Predictions of a model fitted to DFT for possibly hypothetical materials (not first-principles results)

formula, space group, method, hole mass [m_e]
AlTiScO6, P42nm, ML-r2SCAN+U, 1.97